Machine-learning estimates for possibly hypothetical materials (not calculations):

[ML-HSE06 hybrid DFT] PbScO2F (P4mm): estimated band gap = 3.74 eV